Output of a DFT surrogate for known or invented materials.

With ML-RPBE, we obtain for the CaAs3 (001) surface (C2/m) a ΔE_ads(OH) at the RPBE level of -0.5 eV.
Calculations on Sr2Ga(CO3)F5 (P2_1/c) with ML-r²SCAN yield a formation enthalpy of -3.1 eV atom⁻¹.